Source of all values: a machine-learned model estimating the named method's output, not calculations or measurements. Some random noise has been added.

[ML-r2SCAN] The segregation energy (best interface site versus semiconductor bulk, negative values favour pile-up) for substitutional C where NiAl (CsCl type) meets Si(110) (remark: an idealized interface) is about -0.9 eV.
The ML-r2SCAN number for the work of separation of the Ta(110)/Nb2O5(111) boundary decorated with a sheet density of 4.0e14 Al atoms per cm² (remark: not checked against measurements) is 2.03 J/m^2.
ML-r²SCAN+rVV10 film-substrate work of separation (including relaxation, with the impurity remaining on the surface where it is more stable) for the interface between Cu(001) and TaB(111) containing O at an areal density of 5.5 nm^-2 (remark: this method has passed no lab check, and failed one on pairs that react): about 1.7 J/m^2.
If you need the work of separation after relaxation for the Sn(100)/V-ended V2AlC(0001) boundary decorated with N at an areal density of 7.0 nm^-2 (remark: this method has passed no lab check, and failed one on pairs that react), ML-r²SCAN+rVV10 gives about 1.4 J/m^2.
According to ML-r2SCAN, the relaxed separation work (lower of the values for leaving the impurity on the film or on the substrate) for Zn(0001) on YF3(010) with 3.6 S atoms per square nanometre where the two meet (remark: not checked against measurements) equals 0.01 J/m^2.
Within ML-r2SCAN, the segregation energy (energy change on moving the dopant from inside the semiconductor to its most stable interface site) for a single Sc interstitial where PdTe meets Si(111) (remark: an idealized interface) comes to -3.3 eV.
The table lists the ML-r2SCAN bulk-to-interface transfer energy (dopant energy at the best interface site minus that in the semiconductor) for CrGe on Si(111) with Mg on the Si sublattice at the interface (remark: an idealized interface) as -3.4 eV.
For the binding energy (positive if they attract) (between neutral defects) of a vacancy of In next to interstitial Au in zinc-blende InP (F-43m), ML-HSE06 yields 3.3 eV.
Our ML-HSE06 estimate of the association energy for neutral pair from neutral constituents (energy released on pairing) for a pair made of substitutional Na on the Y site and Zr in an interstitial position (Na_Y–Zr_i) in C-type Y2O3 is 8.1 eV.
Result for arsenic replacing oxygen adjacent to phosphorus replacing oxygen in wurtzite ZnO, ML-HSE06 level, pairing energy (isolated defects minus complex) for neutral defects: 1.1 eV.
Checked the ML-HSE06 interstitial trapping energy for the defect in diamond-cubic Ge (Fd-3m) made by adding a single Cl interstitial to a dopant-vacancy complex of composition Si4V (remark: all defects neutral) and got 2.2 eV.
According to ML-HSE06, the binding energy (positive if they attract) (between neutral defects) for a Pt_i-Zr_i pair in 4H-silicon carbide (P6_3mc, No. 186) equals 3.1 eV.
Next is the first-neighbour pair formed by substitutional Bi on the W site and the Ta adatom in WSe2 monolayer, where ML-HSE06 puts the neutral-pair binding energy at 2.5 eV.
ML-HSE06 | a substitutional Ba dopant next to the B interstitial in diamond-cubic Ge (Fd-3m) | pair binding energy for neutral defects (isolated defects minus complex) | 2.4 eV
What does ML-HSE06 give for the E$_{bind}$ (neutral defects, > 0 is attractive) of the (Br$_\text{S}$ + Br$_\text{S}$) complex in 2H-molybdenum(IV) sulfide? about 0.58 eV.
Using ML-r²SCAN+rVV10, we find that the relaxed separation work for Sn(100) on MoO2(010) with an amount of B equivalent to 1.00 ML trapped beneath the film (remark: this method has passed no lab check, and failed one on pairs that react) is about 0.3 J/m^2.
System: a layer of In(101) on a substrate of baddeleyite-type HfO2(-111) with C at a dose of 5.3e14 cm^-2 sandwiched between them (remark: this method failed a lab check: a work of adhesion's change between two substrates); functional: ML-r²SCAN+rVV10; relaxed adhesion energy (work per area to split the interface, minimized over which surface keeps the impurity): 0.7 J/m^2.
For a defect pair of the Fe interstitial and Hf incorporated on the Si sublattice in zinc-blende Si0.5Ge0.5 (chemically ordered alloy), the ML-HSE06 pairing energy (neutral defects, positive = bound) is 0.43 eV.
